Properties predicted by machine learning (not calculations)

When the Ti₃Ga/6H-SiC(0001̄) interface is calculated with ML-r2SCAN with HSE06 band edges (remark: this method failed a lab check), the n-type SBH is 0.44 eV.